Machine-learning estimates, not calculations

1. film of CaAg(010) [Cmcm] on SrMg$_2$Sb$_2$(0001) [P$\bar{3}$m1]: ML-predicted r²SCAN+rVV10 (remark: this method failed a lab check: work of separation) W$_{sep}$ 1.03 J/m2
2. film of CoSi(110) [P2$_1$3] on AcOBr(001) [P4/nmm]: ML-predicted r²SCAN+rVV10 (remark: this method failed a lab check: work of separation) W$_{sep}$ 0.24 J/m2
3. film of YGe(001) [Cmcm] on VRh$_3$(100) [Pm$\bar{3}$m]: ML-predicted r²SCAN+rVV10 W$_{sep}$ 3.34 J/m2
4. Al-terminated 312 MAX-structured Ti$_3$AlC$_2$(0001) covered by Pt(001): ML-predicted r²SCAN+rVV10 (remark: this method has passed no lab check, and failed one on pairs that react) W$_{sep}$ 5.58 J/m2
5. Ru(0001) on ZrSi(210) (FeB structure): ML-predicted r²SCAN+rVV10 (remark: this method has passed no lab check, and failed one on pairs that react) W$_{sep}$ 4.05 J/m2
6. film of NiSi$_3$P$_4$(100) [I$\bar{4}$2m] on SrSe(100) [Fm$\bar{3}$m]: ML-predicted r²SCAN+rVV10 W$_{sep}$ 0.34 J/m2
7. Fm-3m Au(111) on R-3m Th3N4(0001): ML-predicted r²SCAN+rVV10 (remark: this method failed a lab check: work of separation) W$_{sep}$ 1.38 J/m2
8. film of HgCdO$_2$(11$\bar{1}$) [C2/m] on HgCdTe$_2$(100) [P$\bar{4}$m2] [zincblende (110)]: ML-predicted r²SCAN+rVV10 W$_{sep}$ 0.73 J/m2